Calculated results with some random noise added

{"compound": "monoclinic HfO2", "space_group": "P21/c, no. 14", "system": "substitutional strontium impurity at the hafnium site next to a substitutional indium impurity at the hafnium site", "method": "approximate HSE06 hybrid DFT", "remark": "the host may rearrange around In_Hf–Sr_Hf(0); the host may rearrange around In_Hf–Sr_Hf(-1)", "acceptor level (-/0) below Ec [eV]": 4.96}